Predictions of a model fitted to DFT (not simulated directly).

amorphous Ga39Bi32Sn18In11 oxide by ML-r²SCAN+rVV10 (remark: a learned potential made the glass) => ρ 6.86 g/cc
amorphous Zn59Si30W11 oxide by ML-r²SCAN+rVV10 (remark: a learned potential made the glass) => ρ 4.72 g/cc
SnZnHfInOx glass (Sn:Zn:Hf:In = 59:16:13:12) by ML-r²SCAN+rVV10 (remark: a learned potential made the glass) => ρ 6.93 g/cc
amorphous Sb31Se52Te17 by ML-r²SCAN+rVV10 (remark: a learned potential made the glass) => ρ 5.33 g/cc
amorphous Co80Hf13Si3Mg4 by ML-r2SCAN (remark: a learned potential made the glass) => ρ 9.68 g/cc
Si-Al-Ca-O-N glass (cation ratio Si:Al:Ca = 82:9:9, N/(N+O) = 0.49) by ML-r²SCAN+rVV10 (remark: a learned potential made the glass) => ρ 2.79 g/cc
Si-Ca-O-N glass (cation ratio Si:Ca = 76:24, N/(N+O) = 0.15) by ML-r²SCAN+rVV10 (remark: a learned potential made the glass) => ρ 2.62 g/cc
Hf-Al-Zr-O-N glass (cation ratio Hf:Al:Zr = 67:28:5, N/(N+O) = 0.29) by ML-r²SCAN+rVV10 (remark: a learned potential made the glass) => ρ 8.19 g/cc
amorphous Fe83Nb10B7 by ML-r2SCAN (remark: a learned potential made the glass) => ρ 7.71 g/cc
amorphous Co50B30Al20 by ML-r2SCAN (remark: a learned potential made the glass) => ρ 6.59 g/cc
amorphous Hf57Al37Se6 oxide by ML-r²SCAN+rVV10 (remark: a learned potential made the glass) => ρ 7.33 g/cc
LaWOx glass (La:W = 75:25) by ML-r²SCAN+rVV10 (remark: a learned potential made the glass) => ρ 6.47 g/cc
NbHfOx glass (Nb:Hf = 50:50) by ML-r²SCAN+rVV10 (remark: a learned potential made the glass) => ρ 6.61 g/cc
GeSiZnWOx glass (Ge:Si:Zn:W = 53:31:12:4) by ML-r²SCAN+rVV10 (remark: a learned potential made the glass) => ρ 3.51 g/cc
AlTaWOx glass (Al:Ta:W = 56:32:12) by ML-r²SCAN+rVV10 (remark: a learned potential made the glass) => ρ 5.50 g/cc
amorphous Si14Se60Te12S14 by ML-r²SCAN+rVV10 (remark: a learned potential made the glass) => ρ 3.82 g/cc
Si-Te-O-N glass (cation ratio Si:Te = 89:11, N/(N+O) = 0.68) by ML-r²SCAN+rVV10 (remark: a learned potential made the glass) => ρ 3.29 g/cc
Fe–P–N glass (86 at.% Fe, 8 at.% P and 6 at.% N) by ML-r2SCAN (remark: a learned potential made the glass) => ρ 7.30 g/cc
amorphous Ir70Si30 oxynitride with 25% N by ML-r²SCAN+rVV10 (remark: a learned potential made the glass) => ρ 7.58 g/cc
amorphous Si85Ti15 oxide by ML-r²SCAN+rVV10 (remark: a learned potential made the glass) => ρ 2.34 g/cc
amorphous Fe66B24Ti10 by ML-r2SCAN (remark: a learned potential made the glass) => ρ 6.88 g/cc
amorphous Zn52Ga41B7 oxide by ML-r²SCAN+rVV10 (remark: a learned potential made the glass) => ρ 5.12 g/cc
P-Si-O-N glass (cation ratio P:Si = 94:6, N/(N+O) = 0.27) by ML-r²SCAN+rVV10 (remark: a learned potential made the glass) => ρ 2.65 g/cc
SiWLaNaOx glass (Si:W:La:Na = 57:19:17:7) by ML-r²SCAN+rVV10 (remark: a learned potential made the glass) => ρ 3.94 g/cc